Properties predicted by machine learning for known or invented materials (not simulated directly):

Formula  Space group  Method  Result
Cs₄PbBr₆  R3̄c  ML-r2SCAN+rVV10  splitting of the top two valence bands 0.00 eV
TbAuZn  Pnma  ML-r2SCAN  imaginary part of the dielectric constant due to interband transitions at 0.5 eV 83